Estimated by a model fitted to DFT

cubic HfW<sub>2</sub> (110) on a fcc Pt (100) substrate; surrogate r2SCAN+rVV10; work per unit area to separate the interface into two free surfaces 6.54 J/m2
cubic TbHg (100) on a rock-salt KF (100) substrate; surrogate r2SCAN+rVV10 (remark: this method failed a lab check: work of separation); work per unit area to separate the interface into two free surfaces 0.82 J/m2
β′-TaRu (110) on a rhombohedral Al<sub>4</sub>C<sub>3</sub> (0001) substrate; surrogate r2SCAN+rVV10 (remark: this method failed a lab check: work of separation); work per unit area to separate the interface into two free surfaces 2.46 J/m2
orthorhombic Cu<sub>2</sub>GeTe<sub>3</sub> (101) on a cubic C (111) substrate; surrogate r2SCAN+rVV10 (remark: this method failed a lab check: work of separation); work per unit area to separate the interface into two free surfaces 2.75 J/m2